Estimated by a model fitted to DFT

P213 PtAl(100) on P63/mmc AuSn(10-11) by surrogate r2SCAN+rVV10 => ideal work of separation 1.86 J/m2
1T-PtTe2(0001) on a trigonal Ge2Sb2Te5(0001) substrate by surrogate r2SCAN+rVV10 (remark: this method failed a lab check: work of separation) => ideal work of separation 0.43 J/m2
cubic ZrRu(100) on a X1-La2SiO5(010) substrate by surrogate r2SCAN+rVV10 (remark: this method failed a lab check: work of separation) => ideal work of separation 1.41 J/m2
orthorhombic V6Si5(110) on an orthorhombic ScAlN2(010) [wurtzite (10-10)] substrate by surrogate r2SCAN+rVV10 (remark: this method failed a lab check: work of separation) => ideal work of separation 2.36 J/m2
hexagonal Ho(10-10) on an orthorhombic La3TaO7(100) substrate by surrogate r2SCAN+rVV10 (remark: this method failed a lab check: work of separation) => ideal work of separation 1.87 J/m2
Na(110) on N-ended Ti3AlN(111) (antiperovskite structure) by surrogate r2SCAN+rVV10 (remark: this method has passed no lab check, and failed one on pairs that react) => ideal work of separation 1.22 J/m2
orthorhombic YGe(001) on a CsCl-type TlCl(100) substrate by surrogate r2SCAN+rVV10 (remark: this method failed a lab check: work of separation) => ideal work of separation 0.87 J/m2
film of Sb(0001) on diamond-structured C(001) by surrogate r2SCAN+rVV10 (remark: this method failed its lab check) => ideal work of separation 0.6 J/m2
orthorhombic Ir2Si(001) on a tetragonal TiGa3(001) substrate by surrogate r2SCAN+rVV10 => ideal work of separation 3.86 J/m2
rutile RuO2(101) on an orthorhombic AlO2H(100) substrate by surrogate r2SCAN+rVV10 (remark: this method failed a lab check: work of separation) => ideal work of separation 2.16 J/m2
hexagonal Be(10-11) on a cubic ScSe(100) substrate by surrogate r2SCAN+rVV10 => ideal work of separation 1.5 J/m2
rhombohedral Y2C(10-14) on a 4H SiC(11-20) substrate by surrogate r2SCAN+rVV10 (remark: this method failed a lab check: work of separation) => ideal work of separation 3.24 J/m2
P42/mnm Ti2N(110) on Fm-3m Cu(111) by surrogate r2SCAN+rVV10 => ideal work of separation 3.45 J/m2
Pnma PrScO3(001) on P-3m1 CaMg2As2(10-11) by surrogate r2SCAN+rVV10 => ideal work of separation 0.99 J/m2
tetragonal ZrO2(100) on a cubic C(100) substrate by surrogate r2SCAN+rVV10 => ideal work of separation 1.35 J/m2
orthorhombic Cr3C2(001) on an orthorhombic SrNbO3(010) substrate by surrogate r2SCAN+rVV10 => ideal work of separation 3.54 J/m2
B2 HoRh(111) on a cubic LaPt2(111) substrate by surrogate r2SCAN+rVV10 => ideal work of separation 3.14 J/m2
L12 ThRh3(100) on a hexagonal AuSn(10-11) substrate by surrogate r2SCAN+rVV10 => ideal work of separation 3.52 J/m2
film of Pb(001) on polar orthorhombic hafnia-structured HfO2(110) by surrogate r2SCAN+rVV10 (remark: this method failed a lab check: a work of adhesion's change between two substrates) => ideal work of separation 0.68 J/m2
hexagonal Zr5Si3(10-10) on a monoclinic Bi2In4S9(100) substrate by surrogate r2SCAN+rVV10 (remark: this method failed a lab check: work of separation) => ideal work of separation 2.02 J/m2
hexagonal Y5Ge3(10-10) on a fcc Cu(110) substrate by surrogate r2SCAN+rVV10 => ideal work of separation 3.02 J/m2
Pnma YScO3(110) on R-3m MgB9N(0001) by surrogate r2SCAN+rVV10 => ideal work of separation 2.11 J/m2
bcc W(110) on a hexagonal Pt2B(10-10) substrate by surrogate r2SCAN+rVV10 => ideal work of separation 4.63 J/m2
β-Ta2N(10-10) on a trigonal SnS2(0001) substrate by surrogate r2SCAN+rVV10 (remark: this method failed a lab check: work of separation) => ideal work of separation 2.53 J/m2
cubic LaRu2(111) on a cubic CoSi2(111) substrate by surrogate r2SCAN+rVV10 => ideal work of separation 3.09 J/m2
orthorhombic YGe3(010) on a PbFCl-type BaHBr(001) substrate by surrogate r2SCAN+rVV10 (remark: this method failed a lab check: work of separation) => ideal work of separation 0.27 J/m2
cubic DyH2(111) on an A15 Nb3Te(111) substrate by surrogate r2SCAN+rVV10 => ideal work of separation 2.24 J/m2
monoclinic Nb2Se3(10-1) on a rhombohedral AlF3(10-14) substrate by surrogate r2SCAN+rVV10 (remark: this method failed a lab check: work of separation) => ideal work of separation 0.33 J/m2
P63/mmc Ti3Al(0001) on P63/mmc Pt2B(0001) by surrogate r2SCAN+rVV10 => ideal work of separation 5.42 J/m2
Fd-3m SrPd2(111) on Pm-3m HfIr3(111) by surrogate r2SCAN+rVV10 => ideal work of separation 3.13 J/m2
hexagonal Hf(10-10) on a C15 LuIr2(100) substrate by surrogate r2SCAN+rVV10 => ideal work of separation 5.12 J/m2
Fm-3m Pd(111) on F-43m ZnTe(111)A by surrogate r2SCAN+rVV10 (remark: this method failed a lab check: work of separation) => ideal work of separation 1.78 J/m2